Within ML-hybrid DFT (HSE06), amorphous silicon strontium aluminum oxynitride (Si₀.₅₁Sr₀.₃₇Al₀.₁₂O₁.₁₂₂N₀.₂₉₈) (remark: a learned potential made the glass) is found to have an estimated Eg including tail states of 4.25 eV.

Within ML-DFT (r2SCAN), cubic Ti₃WP₂N (No. 227) is found to have an average linear thermal expansion coefficient at 300 K of 7.6 ×10⁻⁶ K⁻¹.

hexagonal PuNi₅ (No. 191) was studied in ML-DFT (r2SCAN), where its estimated E_gap equals 0.00 eV.

monoclinic Ge₂S₄F (No. 3) was studied in ML-r2SCAN+rVV10, where its electron band mass equals 0.84 mₑ.

Within ML-r2SCAN with HSE06 band edges, VP on β-Ga2O3(010) (remark: this method failed a lab check) is found to have a Schottky barrier to the conduction band of 0.44 eV.

tetragonal MgRhPt₆(110) surface (No. 123) was studied in ML-DFT (r2SCAN), where its electron work function equals 4.95 eV.

Within ML-r2SCAN with HSE06 band edges, a VPd₂ contact on GaN (0001) (remark: this method failed a lab check) is found to have a Schottky barrier to the conduction band of 1.00 eV.

Within an ML model of the study of adsorption in HSE06+D4 (starting from r2SCAN's structures), the (10-10) surface of Ta3AlB2 (P63/mmc) is found to have an E_ads of HCOO (HSE06+D4) of -3.23 eV.